Properties predicted by machine learning for possibly hypothetical materials (not calculations)

When the TaSe₃ bilayer is calculated with ML-r2SCAN+rVV10 (remark: this method failed a lab check), the separation work is 0.38 J/m².